Surrogate-model predictions

According to ML-r2SCAN+rVV10, the ZnGa₂O₄(100)/SiC(100) [F4̄3m] interface has an interfacial work of separation of 5.38 J m-2.
According to ML-r2SCAN+rVV10, Pm-3m NbRh3(100) on P63/mmc NiSb(10-11) has an interfacial work of separation of 3.56 J m-2.
At the ML-r2SCAN+rVV10 level, the Li(100)/FeS₂(100) interface (remark: this method failed a lab check: work of separation) shows an interfacial work of separation of 1.71 J m-2.
According to ML-r2SCAN+rVV10, the ScAlN₂(110) [wurtzite (10-10)]/BaAgSb(101̄0) interface has an interfacial work of separation of 0.98 J m-2.
At the ML-r2SCAN+rVV10 level, the FePd(001)/Fe(100) interface shows an interfacial work of separation of 5.3 J m-2.
According to ML-r2SCAN+rVV10, the LaPd₃(100)/rhombohedral LaAlO₃(011̄2) interface (remark: this method failed a lab check: work of separation) has an interfacial work of separation of 1.24 J m-2.
At the ML-r2SCAN+rVV10 level, the V₃Ge(110)/Ir(111) interface shows an interfacial work of separation of 6.14 J m-2.
At the ML-r2SCAN+rVV10 level, the Ti₂AlC(0001)/BaAl₂O₄(0001) interface (remark: this method failed a lab check: work of separation) shows an interfacial work of separation of 2.57 J m-2.
According to ML-r2SCAN+rVV10, the CuInTe₂(001)/NaF(100) interface has an interfacial work of separation of 0.13 J m-2.
According to ML-r2SCAN+rVV10, the Co₂MnSi(111)/InSb(100) interface (remark: this method failed a lab check: work of separation) has an interfacial work of separation of 2.63 J m-2.
According to ML-r2SCAN+rVV10, the TmTl(100)/HfB₂(112̄0) interface has an interfacial work of separation of 3.47 J m-2.
At the ML-r2SCAN+rVV10 level, the Sr₂Nb₅O₉(001)/Pt₂Si(101) interface shows an interfacial work of separation of 1.71 J m-2.
According to ML-r2SCAN+rVV10, the TiIr₃(111)/La₂O₂S(0001) interface (remark: this method failed a lab check: work of separation) has an interfacial work of separation of 1.5 J m-2.
According to ML-r2SCAN+rVV10, the Ta₂AlC(0001)/CaI₂(0001) interface (remark: this method failed a lab check: work of separation) has an interfacial work of separation of 0.43 J m-2.
According to ML-r2SCAN+rVV10, the Cu₂HgSiTe₄(001)/Ba₂SnO₄(001) interface has an interfacial work of separation of 0.76 J m-2.
At the ML-r2SCAN+rVV10 level, the CrO₂(100)/LiPb(101̄1) interface shows an interfacial work of separation of 2.35 J m-2.